Rough figures, taken from calculations and perturbed at random

monoclinic gallium(III) oxide, zirconium-oxygen pair (Zr_Ga–Oᵢ) / approximate HSE / binding energy (> 0 is attractive) for Zr_Ga¹⁺ + Oᵢ⁰ -> (Zr_Ga-Oᵢ)¹⁺: 0.47 eV
fluorite-type calcium fluoride in Fm-3m, no. 225, tin hopping between interstitial positions, 2+ charge state / approximate r²SCAN (remark: r2SCAN's barrier changed by -0.37 eV from the smaller supercell to the larger, so it may not be converged in the cell's size) / migration energy (Em) for three-dimensional transport: 2.75 eV
InGaAs2 in P-4m2, Zr migration by the interstitial mechanism, ordered zinc-blende, charge +2 / approximate HSE / barrier to migration along the (0 0 1) plane: 1.42 eV
monoclinic hafnia in P2₁/c, no. 14, indium-silicon pair (InHf–SiHf) / approximate HSE (remark: some electrons of In_Hf–Si_Hf(-3) may be the host's own; some electrons of Si_Hf(-2) may be the host's own) / binding energy (> 0 is attractive) for In_Hf¹⁻ + Si_Hf²⁻ -> (In_Hf-Si_Hf)³⁻: -0.41 eV
alpha-quartz silicon dioxide in P3₂21, no. 154, carbon-carbon pair (CO–CSi) / approximate HSE / binding energy (> 0 is attractive) for neutral pair from neutral constituents: 3.36 eV
C-type scandia, zirconium-hydrogen pair (Zr_Sc–Hᵢ) / approximate HSE / binding energy (> 0 is attractive) for Fermi level at the host's own trapped hole's level: -0.27 eV
monoclinic HZO in Pc, no. 7, carbon-yttrium pair (CO–YZr), an ordered alloy / approximate HSE / binding energy (> 0 is attractive) for C_O²⁺ + Y_Zr¹⁻ -> (C_O-Y_Zr)¹⁺: 0.81 eV
4H-silicon carbide, oxygen-vacancy pair (OC–VC) / approximate HSE / charge-state transition level (1+/0) referenced to the VBM: 1.25 eV
α-aluminum oxide, carbon-titanium pair (CAl–TiAl) / approximate HSE (remark: C_Al–Ti_Al(0) has rearranged away from the named sites) / binding energy (> 0 is attractive) for neutral pair from neutral constituents: 1.19 eV
gallium(III) nitride, beryllium-iron pair (BeGa–FeGa) / approximate HSE / charge-state transition level (1+/0) referenced to the VBM: -0.12 eV
hexagonal boron nitride in P6₃/mmc, no. 194, lithium hopping between interstitial positions, 1+ charge state / approximate r²SCAN / barrier to migration along the (0 0 1) plane: 0.36 eV
beta-silicon nitride in P6₃/m, no. 176, vacancy-hydrogen pair (Va_N–Hᵢ) / approximate HSE / binding energy (> 0 is attractive) for Va_N¹⁺ + Hᵢ¹⁺ -> (Va_N-Hᵢ)²⁺: 0.31 eV
zinc-blende SiGe, fluorine-fluorine pair (Fᵢ–Fᵢ), an ordered alloy / approximate HSE (remark: F_i–F_i(0) can rearrange into a lower defect; F_i can rearrange into a lower defect) / binding energy (> 0 is attractive) for neutral pair from neutral constituents: 1.72 eV
wurtzite beryllia in P6₃mc, no. 186, chromium hopping between interstitial positions, 3+ charge state, unpaired electrons: 3 / approximate HSE / barrier to migration along the (0 0 1) plane: 1.9 eV
zinc-blende ZnSe in F-43m, interstitial H / approximate HSE / charge-state transition level (1+/1-) referenced to the VBM: 1.46 eV
bixbyite indium(III) oxide, nitrogen-silicon pair (NO–SiIn) / approximate HSE (remark: the host may rearrange around N_O–Si_In(+2)) / charge-state transition level (3+/2+) referenced to the VBM: 1.58 eV
hafnon (hafnium orthosilicate), phosphorus-yttrium pair (PSi–YHf) / approximate HSE / charge-state transition level (1+/0) referenced to the VBM: -0.15 eV
aluminum nitride, titanium-yttrium pair (TiAl–YAl) / approximate HSE / charge-state transition level (0/1-) referenced to the VBM: 4.91 eV
diamond (carbon), aluminum-vacancy pair (AlC–VC) / approximate HSE / binding energy (> 0 is attractive) for Al_C¹⁻ + Va_C⁰ -> (Al_C-Va_C)¹⁻: 7.33 eV
diamond cubic Si in Fd-3m, N on Si's site / approximate HSE / charge-state transition level (1+/0) referenced to the VBM: 0.1 eV
2H-molybdenum disulphide, phosphorus-hydrogen pair (P_S–Hᵢ) / approximate HSE / binding energy (> 0 is attractive) for neutral pair from neutral constituents: 2.68 eV
diamond-cubic Ge in Fd-3m, Sn on Ge's site next to interstitial Li / approximate HSE / binding energy (> 0 is attractive) for EF at the CBM: -0.07 eV
ZrN in Fm-3m, Pt migration by the vacancy mechanism, rock-salt, on Zr's site, paired with a vacancy of Zr / approximate r²SCAN / migration energy (Em) for three-dimensional transport: 3.28 eV
gallium(III) arsenide, sulfur-hydrogen pair (S_As–Hᵢ) / approximate HSE / binding energy (> 0 is attractive) for neutral pair from neutral constituents: 2.03 eV